Output of a DFT surrogate for materials that may not exist (not calculations)

a-Te-As-La (29 at.% As and 25 at.% La, balance Te)
functional: ML-r²SCAN with HSE06's shift
remark: a learned potential made the glass; this method failed a lab check
estimated Tauc gap: 1.25 eV

a-Mg-Al-Se (21 at.% Al and 14 at.% Se, balance Mg)
functional: ML-r²SCAN with HSE06's shift
remark: a learned potential made the glass; this method failed a lab check
estimated Tauc gap: 2.15 eV

amorphous niobium silicon yttrium oxide (Si/(Nb+Si+Y) = 0.29, Y/(Nb+Si+Y) = 0.25)
functional: ML-r²SCAN with HSE06's shift
remark: a learned potential made the glass; this method failed a lab check
estimated Tauc gap: 4.51 eV

amorphous Hf59Ca41 oxynitride with 27% N
functional: ML-r²SCAN with HSE06's shift
remark: a learned potential made the glass; this method failed a lab check
estimated Tauc gap: 3.77 eV

amorphous In88Co12 oxynitride with 33% N
functional: ML-r²SCAN with HSE06's shift
remark: a learned potential made the glass; this method failed a lab check
estimated Tauc gap: 1.81 eV

amorphous niobium aluminum oxide (Al/(Nb+Al) = 0.43)
functional: ML-r²SCAN with HSE06's shift
remark: a learned potential made the glass; this method failed a lab check
estimated Tauc gap: 4.33 eV

amorphous titanium hafnium aluminum strontium oxide (Hf/(Ti+Hf+Al+Sr) = 0.3, Al/(Ti+Hf+Al+Sr) = 0.2, Sr/(Ti+Hf+Al+Sr) = 0.16)
functional: ML-r²SCAN with HSE06's shift
remark: a learned potential made the glass; this method failed a lab check
estimated Tauc gap: 4.45 eV

amorphous bismuth silicon aluminum oxide (Si/(Bi+Si+Al) = 0.37, Al/(Bi+Si+Al) = 0.12)
functional: ML-r²SCAN with HSE06's shift
remark: a learned potential made the glass; this method failed a lab check
estimated Tauc gap: 3.94 eV

a-BiLaAlON (27.4 at.% Bi, 10.2 at.% La, 8.8 at.% Al, 21.4 at.% O and 32.1 at.% N)
functional: ML-r²SCAN with HSE06's shift
remark: a learned potential made the glass; this method failed a lab check
estimated Tauc gap: 2.21 eV

amorphous Te45Nb41Si14 oxide
functional: ML-r²SCAN with HSE06's shift
remark: a learned potential made the glass; this method failed a lab check
estimated Tauc gap: 3.77 eV

amorphous indium tungsten tin oxide (In0.8W0.1Sn0.1O1.7)
functional: ML-r²SCAN with HSE06's shift
remark: a learned potential made the glass; this method failed a lab check
estimated Tauc gap: 2.73 eV

amorphous silicon lithium boron oxide (Li/(Si+Li+B) = 0.28, B/(Si+Li+B) = 0.14)
functional: ML-r²SCAN with HSE06's shift
remark: a learned potential made the glass; this method failed a lab check
estimated Tauc gap: 7.09 eV